Estimated by a model fitted to DFT

crystal	case	theory	reaction energy gain for Cl_C(0) + S_C(0) → Cl_C–S_C(0) [eV]
4H-SiC	S occupying one C site in the first coordination shell of the Cl_C substitutional defect	ML-HSE06	0.72